Wherever a method is named below, the value is a machine-learned estimate of what it would give, not a calculation or measurement. Some random noise has been added.

For Ir(111) deposited over B at 2.1 atoms per nm² on rock salt-type TaN(001) (remark: not checked against measurements), the relaxed separation work expected from ML-predicted r2SCAN is about 3.53 J/m2.
Using ML-predicted r2SCAN, we find that the interfacial work of separation (both surfaces relaxed, impurity retained by the one that binds it more strongly) for CuZn(110) bonded to rhombohedral MoB2-type MoB2(01-12) with 12.1 atoms of Mn per square nanometre in between (remark: not checked against measurements) is about 3.3 J/m2.
Evaluating the relaxed separation work (lower of the values for leaving the impurity on the film or on the substrate) for an overlayer of Mo(110) on Ga2O3(100) (β-gallia structure) with 1/2 ML of N at the buried interface (remark: not checked against measurements) with ML-predicted r2SCAN gives 0.13 J/m2.
Note on an extra C atom between lattice sites attached to the dopant-decorated vacancy Sn2V in Si (Fd-3m): capture energy (drop in energy on adding one neutral interstitial to the neutral cluster) with ML-predicted HSE06 is about 5.39 eV.
With exchange and correlation described by ML-predicted r2SCAN, the relaxed film-substrate work of separation for the Au(111)/α-MoB-type WB(112) interface with a sheet density of 1.2e15 N atoms per cm² (remark: not checked against measurements) is 0.38 J/m2.
Modelling quartz-type GeO2 with the N-on-O substitution sitting right next to the P_O substitutional defect with ML-predicted HSE06, one finds that the binding energy (drop in energy from two distant neutral defects to one neutral pair) is 2.0 eV.
The predicted binding energy for InP containing one B atom in an interstitial position and the W-on-In substitution as nearest neighbours (remark: all defects neutral), using ML-predicted HSE06, is 1.97 eV.
Entry for ZrO2(101) (tetragonal zirconia structure) covered first with S at 0.71 monolayer coverage and then with Pd(111) (remark: this method failed a lab check: a work of adhesion's change between two substrates): ML-predicted r2SCAN+rVV10 interfacial work of separation (both surfaces relaxed, impurity retained by the one that binds it more strongly) = 0.43 J/m².
